Properties predicted by machine learning (not calculations):

We ran ML-HSE06 on C2H3O7PU [P21/c, #14] and found that its high-frequency dielectric constant ε_∞ is 2.84.

When AlCo7O12 [R-3, #148] is calculated with ML-r²SCAN and HSE06, the high-frequency dielectric constant ε_∞ is 6.31.

When Bi6O15Pb6SZn [P-3m1, #164] is calculated with ML-r²SCAN and r²SCAN+rVV10, the high-frequency dielectric constant ε_∞ is 6.07.

We ran ML-HSE06 on Y3AgSiSe7 [P63] and found that its high-frequency dielectric constant ε_∞ is 7.56.

We ran ML-HSE06 on BiLiMg2Te [R3m, #160] and found that its high-frequency dielectric constant ε_∞ is 7.24.

We ran ML-r²SCAN on CsNbSe2 [R3m, #160] and found that its r2SCAN-calculated ε_inf is 11.5.

We ran ML-r²SCAN and r²SCAN+rVV10 on AgLaTe2 [P2/m, #10] and found that its high-frequency dielectric constant ε_∞ is 8.9.

We ran ML-r²SCAN on B6Ba4La3O19Tb [P-1, #2] and found that its high-frequency dielectric constant ε_∞ is 3.38.

We ran ML-r²SCAN+U and HSE06 on F9MnTl3V2 [P-3m1, #164] and found that its high-frequency dielectric constant ε_∞ is 3.21.

When AlNO6Y2 [P21/c, #14] is calculated with ML-r²SCAN+U and HSE06, the high-frequency dielectric constant ε_∞ is 3.85.

When GeIr2Mn2SiTi2 [P-4m2, #115] is calculated with ML-HSEsol, the high-frequency dielectric constant ε_∞ is 19.2.

When AcO3Sm [P-1, #2] is calculated with ML-HSE06, the high-frequency dielectric constant ε_∞ is 3.85.

We ran ML-r²SCAN0 on Ba23BeHf4O32 [Cm, #8] and found that its high-frequency dielectric constant ε_∞ is 3.34.

We ran ML-PBEsol+U on O4VY [I41/amd, #141] and found that its high-frequency dielectric constant ε_∞ is 4.15.

When AsCo3GaSiTa3 [C2221, #20] is calculated with ML-r²SCAN, the r2SCAN-calculated ε_inf is 19.1.

We ran ML-HSE06 on Mg2O8RaV2 [I41/acd, #142] and found that its high-frequency dielectric constant ε_∞ is 3.50.